LuLa2B3N6(10-1) slab in P-1 | ML-r2SCAN+rVV10 | surface energy γ: 1.5 J m⁻²
Hg2Ga3Sc3(101) slab in I-42m | ML-r2SCAN | surface energy γ: 1.1 J m⁻²
ordered Mg0.5Cd0.5As2(100) slab in F222 | ML-r2SCAN | surface energy γ: 0.6 J m⁻²
BiDy3Cs4Se8(201) slab in P21 | ML-r2SCAN | surface energy γ: 0.3 J m⁻²
RhHf2P2(001) slab in P4/mmm | ML-PBEsol | surface energy γ: 1.1 J m⁻²
PdRb2As2(100) slab in Cmcm | ML-r2SCAN+rVV10 | surface energy γ: 0.4 J m⁻²
AlTmO3(001) slab in Pnma | ML-r2SCAN | surface energy γ: 1.9 J m⁻²
LiMg15Hf8O32 in Cm, (001) surface | ML-r2SCAN | surface energy γ: 1.0 J m⁻²